Hf4Ni4SnP2 (P6mm, no. 183) by ML-r2SCAN meta-GGA → plasma frequency ω_p 2.1 eV
Ti2Sn4Al3 (P-3m1, no. 164) by ML-r2SCAN meta-GGA → plasma frequency ω_p 3.6 eV
Ba3LaO4 (C2/m, no. 12) by ML-r2SCAN+rVV10 → plasma frequency ω_p 3.4 eV
Nb7Mn4Pd2 (C2/m, no. 12) by ML-r2SCAN meta-GGA → plasma frequency ω_p 2.4 eV
Cr2FeNi9 (P4/mmm, no. 123) by ML-r2SCAN meta-GGA → plasma frequency ω_p 3.4 eV
BaCuZn2 (Cmcm, no. 63) by ML-r2SCAN meta-GGA → Drude plasma frequency calculated with r2SCAN 4.4 eV
Y6Ti12Fe9Rh8Au (P3m1) by ML-r2SCAN meta-GGA → plasma frequency ω_p 2.0 eV
Sc4Sb2O (I4/mmm, no. 139) by ML-r2SCAN meta-GGA → plasma frequency ω_p 2.6 eV
Ni3Cr2Zr(PO4)6 (R3, no. 146) by ML-r2SCAN+U → plasma frequency ω_p 0.4 eV
ZrMgIn (Amm2, no. 38) by ML-r2SCAN, from the Fermi surface → mean free-carrier plasma frequency ω_pl 2.9 eV
SbUTe3 (Cmcm, no. 63) by ML-r2SCAN+rVV10 → plasma frequency ω_p 1.5 eV
CaYZr6Se10S (R3m, no. 160) by ML-r2SCAN meta-GGA → plasma frequency ω_p 2.2 eV